* In0.25Al0.1875Ga0.5625As/AlP1−xSbx (x = 0.25) heterojunction, strained to GaAs (001): ML-HSE06 + SOC predicted energy gap of AlP0.75Sb0.25 1.5 eV
* FePSe4 [C2/m]: ML-r2SCAN+rVV10 electronic density of states at the Fermi level N(E_F) 0.21 per eV per atom